Estimated by a model fitted to DFT

compound & theory & remark & ideal work of separation (W_sep) [J/m2] \\
\hline
cubic CaF2 (110)/orthorhombic InOF (100) & surrogate r²SCAN+rVV10 & - & 1.02 \\
cubic HoRh (111)/cubic ZrOS (100) & surrogate r²SCAN+rVV10 & this method failed a lab check: work of separation & 2.68 \\
hexagonal InN (10-10)/orthorhombic SiSe2 (010) & surrogate r²SCAN+rVV10 & - & 0.36 \\
Fm-3m Ag(111) on I4/mmm SrGa4(103) & surrogate r²SCAN+rVV10 & - & 1.59 \\
cubic YZn (100)/cubic Ir (110) & surrogate r²SCAN+rVV10 & - & 4.85 \\
P21/c Bi2O3(010) on Fdd2 PdF4(100) & surrogate r²SCAN+rVV10 & - & 1.48 \\
tetragonal Zr5Te4 (110)/cubic YP (100) & surrogate r²SCAN+rVV10 & - & 0.97 \\
cubic CoSi2 (111)/cubic V3Si (111) & surrogate r²SCAN+rVV10 & - & 5.05 \\
rhombohedral LaAlO3 (01-12)/hexagonal MgTe (11-20) & surrogate r²SCAN+rVV10 & - & 1.47 \\
trigonal Ti6O (10-10)/orthorhombic Cu3Ge (100) & surrogate r²SCAN+rVV10 & - & 3.38 \\
hexagonal Ti2AlC (0001)/orthorhombic Ba2ZnAs2 (110) & surrogate r²SCAN+rVV10 & this method failed a lab check: work of separation & 1.49 \\
cubic V (110)/hexagonal MgB2 (10-11) & surrogate r²SCAN+rVV10 & - & 4.36 \\